U2GaAl3 (P2_1) / ML-r²SCAN / modulus of rigidity (G) 57 GPa
In3Cu2Ag4B3S12 (Amm2) / ML-r²SCAN / modulus of rigidity (G) 24 GPa
Mg2AuGa3 (P3m1) / ML-r²SCAN / modulus of rigidity (G) 26 GPa
RaSc9Si9Ni3Pt2 (Pmm2) / ML-r²SCAN+rVV10 / modulus of rigidity (G) 59 GPa
ScCrF6 (C2/m) / ML-r²SCAN+U+rVV10 / modulus of rigidity (G) 34 GPa
SrInSnBi (Pmma) / ML-r²SCAN+rVV10 / modulus of rigidity (G) 18 GPa
Y8Zn5Ge3Pt5 (P-1) / ML-r²SCAN / modulus of rigidity (G) 38 GPa
Rb8Fe8SnGe15O48 (P1) / ML-r²SCAN+U / modulus of rigidity (G) 20 GPa
YbSn2 (Cmcm) / ML-r²SCAN / modulus of rigidity (G) 32 GPa
WTc3N2 (P6_3/mmc) / ML-r²SCAN / modulus of rigidity (G) 191 GPa
Cr3WAl4 (Pm) / ML-r²SCAN / modulus of rigidity (G) 73 GPa
Ti3InN (Cmcm) / ML-r²SCAN / modulus of rigidity (G) 85 GPa